Within ML-r²SCAN, the (100) surface of AgIn2AsS2 (I-4m2) is found to have an E<sub>ads</sub> of CO (r2SCAN) of -0.45 eV.
Within ML-PBEsol, tetragonal Ga<sub>5</sub>Al<sub>2</sub> (P4/mbm, No. 127) is found to have a predicted bandgap of 0.00 eV.
Cu<sub>3</sub>VSe<sub>4</sub>(100) (P-43m) covered by FeNi<sub>3</sub>(100) (Pm-3m) was studied in ML-r2SCAN+rVV10 with HSE06 band edges (remark: this method failed a lab check), where its n-type Schottky barrier height equals 0.64 eV.
Within ML-r²SCAN, an isolated Ta impurity in ω-Hf is found to have a solution energy E<sub>sol</sub> (elemental solute reference) of 0.69 eV.
Within ML-r2SCAN+rVV10, KLaO<sub>2</sub>(10-14) (R-3m) on C(110) (Fd-3m), fit 2 (remark: this method failed a lab check) is found to have an ideal work of separation (W<sub>sep</sub>) of 0.85 J/m2.
Within ML-r²SCAN, an isolated Fe impurity in hexagonal Re (P6<sub>3</sub>/mmc, No. 194) is found to have a solution energy E<sub>sol</sub> (elemental solute reference) of 0.32 eV.
the AuCu<sub>3</sub>/diamond(110) interface was studied in ML-r²SCAN, where its γ<sub>int</sub> equals 4.53 J/m2.
A neutral vanadium vacancy (Vac<sub>V</sub>) in cubic Ca<sub>2</sub>V (Fm-3m, No. 225) (V-rich) was studied in ML-r²SCAN, where its formation enthalpy equals 0.64 eV.